{"compound": "Cu₄MgRh", "space_group": "R-3m", "method": "ML-r2SCAN meta-GGA", "reflectance at a wavelength of 450 nm [%]": 59.9}
{"compound": "Ir₂Mn₃Nb₁₈Rh", "space_group": "I222", "method": "ML-r2SCAN meta-GGA", "ε_1 at 633 nm": -7.6}
{"compound": "Cu₆HfSc₅", "space_group": "Immm", "method": "ML-r2SCAN meta-GGA", "maximum integrated spin magnetization within an atomic sphere [μB]": 0.36}
{"compound": "C13H14Br2Ti", "space_group": "C2/c", "method": "ML-r2SCAN+rVV10 shifted to the HSE06 gap", "predicted onset energy in excess of the band gap E_g [eV]": 0.044}
{"compound": "Ca3Ni4Si4N3", "space_group": "I4/mmm", "method": "ML-r2SCAN meta-GGA", "ε″(633 nm)": 7.6}
{"compound": "tantalum aluminum lanthanum oxide glass (Al/(Ta+Al+La) = 0.27, La/(Ta+Al+La) = 0.15)", "method": "ML-r2SCAN+rVV10", "remark": "a learned potential made the glass", "mean cation coordination number": 5.68}
{"compound": "Sr3CoAl", "space_group": "C2/m", "method": "ML-r2SCAN meta-GGA", "interband contribution to ε_2 at 3 eV": 5.22}
{"compound": "O₈Pt₃Sr₂", "space_group": "Pnma", "method": "ML-r2SCAN meta-GGA", "∂E_g/∂p [meV/GPa]": 12}
{"compound": "B₁₆Ce₃Hg₂Mn₄Si₄V₉", "space_group": "P-6m2", "method": "ML-r2SCAN meta-GGA", "E_coh [eV per atom]": 5.50}
{"compound": "Ba₂NPaS₃", "space_group": "Cmm2", "method": "ML-r2SCAN meta-GGA", "CB1–CB2 separation [eV]": 0.12}
{"compound": "Co₆MgMn₂ScZn₂", "space_group": "Pmmm", "method": "ML-r2SCAN meta-GGA", "interband contribution to ε_2 at 1 eV": 32.4}
{"compound": "KLaO₄Sn", "space_group": "I4mm", "method": "ML-r2SCAN shifted to the HSE06 gap", "birefringence (λ = 589 nm)": 0.040}
{"compound": "Fe₅Pt", "space_group": "C2/c", "method": "ML-r2SCAN meta-GGA", "(ρλ)_max (worst transport axis) [×10⁻¹⁶ Ω m²]": 12.4}
{"compound": "GeNi₂Ti", "space_group": "Cmcm", "method": "ML-r2SCAN meta-GGA", "σ_abs/V for a small spherical nanoparticle in water at λ = 700–1350 nm [μm²/μm³]": 3.93}
{"compound": "CuPt₂Zr", "space_group": "Pmmn", "method": "ML-r2SCAN meta-GGA", "speed of sound (transverse waves) [km/s]": 2.19}
{"compound": "C4S6", "space_group": "P21/c", "method": "ML-r2SCAN+rVV10", "average speed of sound [km/s]": 2.17}
{"compound": "Fe₂GaLiSi₂", "space_group": "P-3m1", "method": "ML-r2SCAN meta-GGA", "E [GPa]": 207}
{"compound": "RuRhPt4", "space_group": "P4/mmm", "method": "ML-r2SCAN meta-GGA", "Poisson's ratio σ": 0.321}
{"compound": "tetragonal Pr₂O₂Te(103)/paraelectric BaAl₂O₄(0001)", "method": "ML-r2SCAN+rVV10 with HSE06 band edges", "remark": "4f levels left out", "conduction band offset (Pr₂O₂Te relative to BaAl₂O₄) [eV]": -0.02}
{"compound": "BeTa2Sb2O9", "space_group": "C2/c", "system": "N on O's site", "method": "ML-r2SCAN+rVV10 with HSE06 band edges", "remark": "further charges may be stable", "trap depth E_c − E_t (−1/0) [eV]": 3.12}
{"compound": "RhIrCoSi", "space_group": "F-43m", "method": "ML-r2SCAN meta-GGA", "reflectance at a wavelength of 450 nm [%]": 50.5}
{"compound": "AsAuGe", "space_group": "C2", "system": "Se_As defect", "method": "ML-DD-RSH-CAM", "remark": "further charges may be stable", "trap depth E_c − E_t (0/+1) [eV]": 0.00}
{"compound": "NiH9C13I3O10", "space_group": "Cmce", "method": "ML-r2SCAN meta-GGA", "CB1–CB2 separation within the CBM spin channel [eV]": 0.01}
{"compound": "Na2Ni3F8", "space_group": "C2/m", "method": "ML-r2SCAN+U", "E(VB) − E(VB−1) in the spin channel of the valence-band maximum [eV]": 0.017}